At the ML-r²SCAN+rVV10 level, R-3m Sb(0001) on Fm-3m CaF2(111) (remark: this method failed a lab check) shows an interface separation energy of 0.23 J m⁻².

According to ML-r²SCAN+rVV10, Cd₅SnTe₆ (Cmc2₁) (evaluated at temperature T = 300 K) has a lattice thermal conductivity without isotope scattering of 1.35 W/(m·K).

At the ML-DFT-r2SCAN level, Bi2MgSe4 (P4122) shows a predicted band gap of 1.22 eV.

According to ML-DFT-r2SCAN, Nb₃Ga/InGaP₂(110) has a γ_int of 0.17 J m⁻².

At the ML-vdW-DF3-opt2 level, La4PdS7 (C2/m) shows an enthalpy of formation of -1.95 eV/atom.

At the ML-r²SCAN+rVV10 level, the Y₇CoCl₁₂(21̄1̄3) surface (R3̄) (from the bulk band edges) shows an E_vac − E_VBM of 3.66 eV.

At the ML-DFT-HSE06 level, ScZr₁₅Si₁₆ (Cm) shows a predicted band gap of 0.00 eV.

At the ML-HSE06 + spin-orbit coupling level, a Mg₀.₄₃₇₅Cd₀.₅₆₂₅S/Hg₀.₆₈₇₅Cd₀.₁₈₇₅Mg₀.₁₂₅S₀.₈₇₅Se₀.₁₂₅ heterostructure, strained to Zn₀.₄₃₇₅Cd₀.₅₆₂₅Se (001) (remark: this method failed a lab check) shows a band offset CBM(Hg₀.₆₈₇₅Cd₀.₁₈₇₅Mg₀.₁₂₅S₀.₈₇₅Se₀.₁₂₅) − CBM(Mg₀.₄₃₇₅Cd₀.₅₆₂₅S) of -1.21 eV.

According to ML-DFT-r2SCAN, Cu₅Sn₄ (C2/m) has a room-temperature resistivity of 10.2 μΩ cm.

According to ML-DFT-r2SCAN, Ti₃Pd₅/AlGaN₂(0001) has a γ_int of 0.80 J m⁻².

At the ML-r²SCAN with HSE06 band edges level, Nb₃Au/β-Ga₂O₃(100) (remark: this method failed a lab check) shows an n-type Schottky barrier height of 0.26 eV.

According to ML-r²SCAN with hybrid band edges, a-TmO₁.₀₉N₀.₂₇/In₂AsP (remark: a learned potential made the glass; this method failed a lab check; 4f levels left out) has a band offset CBM(Tm₁O₁.₀₉N₀.₂₇) − CBM(In₂AsP) of 2.40 eV.

According to ML-DFT-HSE06, Ag vacancy in Ag2BeSiSe4 (I-42m) (remark: further charges may be stable) has an acceptor ionization energy (0/-) of 0.08 eV.

According to ML-DFT-r2SCAN, Nb₂Cu₂B (P4/mbm) has an elastic shear modulus of 107 GPa.

According to ML-DFT-r2SCAN, Co₃Ag₄RhO₈ (Fdd2) has a predicted band gap of 0.36 eV.

According to ML-r²SCAN+rVV10 with HSE06 band edges, a V(Se) center in Er₂ZnB₂Se₇ (Pnma) (at the allowed chemical potentials that minimize its formation energy) (remark: further charges may be stable) has a formation energy for EF in the middle of the band gap of 2.94 eV.

At the ML-r²SCAN with HSE06 band edges level, Ti vacancy in Mg2TiO4 (P4122) (remark: further charges may be stable) shows an acceptor ionization energy (0/-) of 1.95 eV.

At the ML-DFT-r2SCAN level, a neutral V(Ga) center in LiAg₂Ga (Fm3̄m) (Ga-rich) shows a ΔEf of 1.18 eV.

According to ML-DFT-PBEsol, Pu₁₂ZrTa₇Si₁₂ (P6₃/mmc) has an elastic shear modulus of 71 GPa.

According to ML-r²SCAN+rVV10 with HSE06 band edges, a film of cubic Fe(110) on cubic PbS(100) (remark: this method failed a lab check) has an n-type Schottky barrier height of -0.06 eV.

At the ML-DFT-r2SCAN level, Pb₄MgS₅ (R3̄m) shows a high-frequency dielectric constant of 11.1.

At the ML-r²SCAN+rVV10 level, Rb₄Zn₆Cd₅P₃Br₁₇ (P1̄) shows a CBM effective mass of 0.33 m₀.

At the ML-DFT-HSE06 level, Fr₂TlF₃ (Cmcm) shows a high-frequency dielectric constant of 2.77.

At the ML-r²SCAN+U level, the CrO₃(101̄0) surface (P6₃/m) shows an E_vac − E_VBM of 8.75 eV.

At the ML-r²SCAN+U level, Na₂ReWF₈ (P2₁/c) (remark: without LO-TO splitting) shows a highest phonon wavenumber at q = 0 (without LO–TO splitting) of 618 cm⁻¹.

According to ML-DFT-r2SCAN, YZn₂Sn₂ (Cmcm) has an enthalpy of formation of -0.37 eV/atom.

According to ML-DFT-r2SCAN, FrGaTi₂O₆ (C2/c) has an enthalpy of formation of -2.77 eV/atom.

According to ML-DFT-HSE06, RbAl₆O₂N₅ (I4̄2m) has a predicted band gap of 4.60 eV.

According to ML-r²SCAN+rVV10 with HSE06 band edges, Os(0001) in contact with HfSiO₄(101) has an n-type Schottky barrier height of 3.99 eV.

At the ML-r²SCAN+rVV10 with HSE06 band edges level, Tl(0001) in contact with Hf-terminated SrHfO₃(101) shows an n-type Schottky barrier height of 2.36 eV.

At the ML-r²SCAN+rVV10 with HSE06 band edges level, C2/m CuAl(001) on P42/nmc ZrO2(001) (remark: this method failed a lab check) shows an n-type Schottky barrier height of 0.84 eV.

At the ML-r²SCAN+rVV10 level, amorphous Al34Zn34Si19Ti13 oxide (remark: a learned potential made the glass) shows a Young's modulus of 103 GPa.